Machine-learning estimates, not calculations

Task: estimate the estimated HSE06 result for Ca substituting for Al next to a F atom occupying an O site in α-Al2O3.
Answer: binding energy in the neutral charge state 8.02 eV

Q: What does ML-predicted HSE06 give for the Te_O-Te_O pair in rutile SnO2?
A: The neutral binding energy is 0.56 eV.

Task: estimate the estimated HSE06 result for Li substituting for Al next to the Be_i defect in wurtzite AlN.
Answer: pair binding energy at total charge +1 2.78 eV

Task: estimate the ML-predicted r2SCAN result for migration of interstitial B in ZrO2 [P21/c] (monoclinic, charge +1).
Answer: migration barrier 1.24 eV

Q: What does ML-predicted r2SCAN give for interstitial Fe with charge +2 in ZrSiO4 (zircon-type)?
A: The kinetic barrier to long-range diffusion is 0.42 eV.

Q: What does ML-estimated HSE06 give for vacancy-mediated Mg diffusion in SiC [P63mc] (4H, on Si's site, paired with a vacancy of Si, charge -4)?
A: The migration energy is 3.8 eV.

Task: estimate the ML-predicted r2SCAN result for Si-site Ga with an adjacent Si vacancy in NiSi [Pnma] (orthorhombic).
Answer: migration enthalpy 1.69 eV

Q: What does estimated HSE06 give for C on La's site next to W on La's site in hexagonal La2O3?
A: The energy gain upon C_La(-3) + W_La(0) → C_La–W_La(-3) is 2.06 eV.

Q: What does surrogate HSE06 give for the N_O-Cl_i pair in rutile GeO2?
A: The association energy for N_O(0) + Cl_i(+2) → N_O–Cl_i(+2) is 1.09 eV.

Q: What does ML-estimated HSE06 give for Ga at a site normally held by Si as a nearest neighbour of substitutional B on the Si site in c-Si?
A: The binding energy, neutral complex from neutral partners is 0.2 eV.

Task: estimate the ML-predicted HSE06 result for Sc on Ce's site next to Te on O's site in fluorite CeO2 (remark: shallow levels aren't counted).
Answer: transition level above valence band (+1/-1) 1.74 eV

Task: estimate the ML-HSE06 result for Y on Si's site next to interstitial C in α-quartz SiO2.
Answer: binding energy (positive if they attract) (Y_Si(0) + C_i(+2) → Y_Si–C_i(+2)) 1.86 eV

Q: What does surrogate HSE06 give for a complex of Ga substituting for W and N on the S site in tungstenite (WS2) [P63/mmc]?
A: The charge-conserving binding energy for Ga_W(-1) + N_S(0) → Ga_W–N_S(-1) is 0.1 eV.

Q: What does ML-r2SCAN give for Mn_Y–V_Y pair [+1] in Y2O3 (bixbyite)?
A: The rate-limiting migration barrier is 2.97 eV.

Task: estimate the estimated HSE06 result for Sn on the Si site paired with a K_i interstitial in β-Si3N4 [P63/m].
Answer: fixed-charge binding energy for Sn_Si(0) + K_i(+1) → Sn_Si–K_i(+1) 0.15 eV

Q: What does ML-predicted HSE06 give for F on O's site next to interstitial Li in bixbyite In2O3?
A: The binding energy of the +2 complex is -0.35 eV.

Task: estimate the ML-predicted HSE06 result for Hf on Zn's site next to a vacancy of O in wurtzite ZnO [P63mc] (remark: shallow levels aren't counted).
Answer: +4/+2 charge-state transition energy above the VBM 0.87 eV

Task: estimate the estimated HSE06 result for the F_i-Fe_i pair in zinc-blende ZnS [F-43m].
Answer: pair binding energy at total charge +1 1.3 eV

Task: estimate the ML-r2SCAN result for interstitial Mo [0] in hafnon, HfSiO4.
Answer: hopping barrier for long-range diffusion 0.82 eV

Q: What does surrogate HSE06 give for substitutional P on the Te sublattice next to substitutional Si on the Te sublattice in zinc-blende ZnTe (remark: shallow levels aren't counted)?
A: The (-1/-3) level measured from the valence band maximum is 1.04 eV.

Task: estimate the ML-estimated HSE06 result for the nearest-neighbour configuration of a single C interstitial and the Sn_Ga substitutional defect in wurtzite GaN (remark: shallow levels aren't counted).
Answer: energy of the 0/-1 transition above the valence band top 3.2 eV

Task: estimate the ML-HSE06 result for a pair made of a Re substitutional on Hf and a vanadium interstitial in baddeleyite-type hafnium(IV) oxide (remark: shallow levels aren't counted).
Answer: (3+/2+) level relative to the valence band maximum 2.75 eV

Q: What does ML-HSE06 give for a complex of carbon substituting for arsenic and a sodium atom occupying a gallium site in zinc-blende GaAs?
A: The binding energy for all-neutral constituents is 0.5 eV.

Q: What does ML-predicted DFT-HSE06 give for a substitutional As impurity next to a vanadium interstitial defect in cubic diamond (C)?
A: The binding energy (positive if they attract) (As_C(+1) + vanadium_i(+2) → As_C–vanadium_i(+3)) is -1.58 eV.